In0.25Al0.1875Ga0.5625As/In0.5625Ga0.4375As on GaSb(001)
functional: ML-HSE06 + SOC
predicted energy gap of In0.5625Ga0.4375As: 0.289 eV

Ga5 Mg1 Sc6 in Cmmm, orthorhombic
functional: ML-r2SCAN
incompressibility K: 81 GPa

Co1 Mn1 Sn4 Zn3 in Pmmm, orthorhombic
functional: ML-r2SCAN
N(E_F) with SOC: 0.396 per eV per atom

Br4 O20 Tl2 W3 in P-1, triclinic
functional: ML-r2SCAN
single-crystal elastic constant C11: 50 GPa

Br1 H14 N1 O1 S15 in P-1, triclinic
functional: ML-HSE06
predicted minimum vertical band gap in the presence of SOC: 3.50 eV

Br1 Ca1 H1 in P4/nmm, tetragonal
functional: ML-r2SCAN
r2SCAN band gap without spin-orbit coupling: 4.23 eV

ThMg2 in P63/mmc
functional: ML-r2SCAN
interband ε_2 at 0.5 eV: 110

As2 C1 Si2 in P63/mmc, hexagonal
functional: ML-r2SCAN+rVV10
speed of sound (longitudinal): 4.99 km s⁻¹